Machine-learning estimates, not calculations

[estimated r²SCAN+rVV10] Fe(110) deposited on Ag2GeS3(100) (remark: this method failed a lab check: work of separation): work of interfacial separation = 1.94 J/m^2
[estimated r²SCAN+rVV10] W(110) on TaB(101) (CrB structure) (remark: this method has passed no lab check, and failed one on pairs that react): work of separation (WoS) = 4.78 J/m^2
[estimated r²SCAN+rVV10] P63/mmc Cr2AlC(0001) on Cmcm YSi(001): work of interfacial separation = 3.16 J/m^2
[estimated r²SCAN+rVV10] NiAl(110) deposited on InGaP2(100) [zincblende (110)] (remark: this method failed a lab check: work of separation): work of interfacial separation = 1.63 J/m^2
[estimated r²SCAN+rVV10] Fm-3m PbSe(100) on P4/nmm LaOBr(001): work of interfacial separation = 0.44 J/m^2
[estimated r²SCAN+rVV10] BaZnOS(110) deposited on Ca2GeO4(101): work of interfacial separation = 1.79 J/m^2
[estimated r²SCAN+rVV10] TiTe2(0001) deposited on ZnAl2O4(111) (remark: this method failed a lab check: work of separation): work of interfacial separation = 0.81 J/m^2
[estimated r²SCAN+rVV10] Si3Ge(112) [diamond structure (110)] deposited on CuInS2(110): work of interfacial separation = 2.02 J/m^2
[estimated r²SCAN+rVV10] PtSe2(0001) deposited on YGa2(0001): work of interfacial separation = 2.12 J/m^2
[estimated r²SCAN+rVV10] Mo3Si(100) deposited on HoTe(100): work of interfacial separation = 2.07 J/m^2
[estimated r²SCAN+rVV10] Hf5Ge3(0001) deposited on AlP(111)A (remark: this method failed a lab check: work of separation): work of interfacial separation = 2.67 J/m^2
[estimated r²SCAN+rVV10] SrHg(100) deposited on LaInO3(100) (remark: this method failed a lab check: work of separation): work of interfacial separation = 1.77 J/m^2